Estimated by a model fitted to DFT

Task: estimate the estimated hybrid DFT (HSE06) result for the selenium-lutetium pair (Se_{O}–Lu_{Hf}) in m-HfO2 (remark: shallow levels aren't counted).
Answer: (+/-) CTL above the VBM 2.15 eV

Q: What does ML-predicted DFT (r2SCAN) give for vacancy-mediated carbon diffusion on the zirconium sublattice in monoclinic ZrO2 (P21/c, #14) (-4 charge state)?
A: The migration barrier is 3.49 eV.

Q: What does estimated hybrid DFT (HSE06) give for the gallium-arsenic pair (Ga_{i}–As_{O}) in β-Ga2O3 (C2/m, #12)?
A: The pair binding energy for neutral defects (energy cost of separating the pair) is 2.7 eV.

Task: estimate the ML-hybrid DFT (HSE06) result for the copper-vacancy pair (Cu_{i}–V_{C}) in 4H-SiC (P63mc, #186).
Answer: pair binding energy for V_{C}• + Cu_{i}• → (V_{C}–Cu_{i})•• (energy cost of separating the pair) 1.25 eV

Q: What does ML-predicted hybrid DFT (HSE06) give for the sodium-tantalum pair (Na_{i}–Ta_{Mo}) in molybdenite (MoS2) (P63/mmc, #194)?
A: The pair binding energy for Ta_{Mo}′ + Na_{i}• → (Ta_{Mo}–Na_{i})× (energy cost of separating the pair) is 0.38 eV.

Q: What does ML-predicted hybrid DFT (HSE06) give for the nickel-carbon pair (Ni_{Ga}–C_{Ga}) in GaN?
A: The pair binding energy for C_{Ga}• + Ni_{Ga}× → (C_{Ga}–Ni_{Ga})• (energy cost of separating the pair) is 0.7 eV.

Q: What does ML-estimated DFT (r2SCAN) give for C migration by the vacancy mechanism in GaAs (F-43m) (zinc-blende, on Ga's site, paired with a vacancy of Ga, charge -2)?
A: The migration barrier is 2.69 eV.

Q: What does ML-hybrid DFT (HSE06) give for the sulfur-manganese pair (S_{N}–Mn_{Al}) in AlN?
A: The pair binding energy for Fermi energy at the conduction band edge (energy cost of separating the pair) is 0.92 eV.

Task: estimate the ML-predicted hybrid DFT (HSE06) result for the vacancy-boron pair (V_{In}–B_{In}) in InP.
Answer: pair binding energy for B_{In}× + V_{In}′ → (B_{In}–V_{In})′ (energy cost of separating the pair) 0.2 eV

Q: What does ML-predicted hybrid DFT (HSE06) give for a vacancy of Si next to interstitial Ni in diamond cubic Si (Fd-3m)?
A: The pair binding energy for V_{Si}′′ + Ni_{i}× → (V_{Si}–Ni_{i})′′ (energy cost of separating the pair) is 1.5 eV.

Q: What does ML-predicted DFT (r2SCAN) give for vacancy-mediated sulfur diffusion on the oxygen sublattice in wurtzite BeO (P63mc, #186) (neutral)?
A: The migration barrier is 5.01 eV.

Task: estimate the estimated hybrid DFT (HSE06) result for Ti on Al's site next to interstitial F in alpha-Al2O3 (R-3c).
Answer: pair binding energy for Ti_{Al}′ + F_{i}′ → (Ti_{Al}–F_{i})′′ (energy cost of separating the pair) 0.06 eV

Task: estimate the ML-estimated hybrid DFT (HSE06) result for the complex formed by a vanadium interstitial and a substitutional carbon impurity at the oxygen site in α-quartz SiO2 (P3221, #154) (remark: shallow levels aren't counted).
Answer: (3+/2+) CTL above the VBM 0.39 eV

Q: What does estimated DFT (r2SCAN) give for oxygen hopping between interstitial positions in GaSb (-2 charge state)?
A: The migration barrier is 1.56 eV.

Task: estimate the ML-predicted hybrid DFT (HSE06) result for the potassium-phosphorus pair (K_{i}–P_{Zn}) in ZnO.
Answer: pair binding energy for P_{Zn}• + K_{i}• → (P_{Zn}–K_{i})•• (energy cost of separating the pair) -0.31 eV

Q: What does ML-predicted hybrid DFT (HSE06) give for interstitial C next to interstitial vanadium (V, which isn't a vacancy) in C (Fd-3m) (remark: shallow levels aren't counted)?
A: The (0/-) CTL above the VBM is 4.28 eV.